At the ML-r2SCAN+rVV10 with HSE06 band edges level, monoclinic Ni<sub>3</sub>Sn<sub>4</sub> (001) on SiC (100) [F-43m] (remark: this method failed a lab check) shows a φ<sub>Bp</sub> of 1.6 eV.